Surrogate-model predictions

| Formula | Method | Remark | W_sep [J/m2] |
|---|---|---|---|
| P-62m Pd2Si(0001) on P-3m1 Ta2C(0001) | ML-predicted r²SCAN+rVV10 | - | 4.73 |
| Pm-3m LuPd(110) on R-3m B(01-12) | ML-predicted r²SCAN+rVV10 | this method failed a lab check: work of separation | 3.7 |
| VB2(10-11)/tetragonal GeO2(100) interface | ML-predicted r²SCAN+rVV10 | this method failed a lab check: work of separation | 1.25 |
| CuInSe2(110)/NaInSe2(01-12) interface | ML-predicted r²SCAN+rVV10 | - | 0.35 |
| NbIr3(110)/K2PtS2(011) interface | ML-predicted r²SCAN+rVV10 | this method failed a lab check: work of separation | 1.35 |
| TaSi2(0001)/hexagonal CdS(0001)A interface | ML-predicted r²SCAN+rVV10 | this method failed a lab check: work of separation | 1.28 |
| CaO2H2(0001)/LaOS(111) interface | ML-predicted r²SCAN+rVV10 | - | 0.6 |
| R-3m PdCoO2(0001) on I222 Ag2BaSnSe4(001) | ML-predicted r²SCAN+rVV10 | this method failed a lab check: work of separation | 2.36 |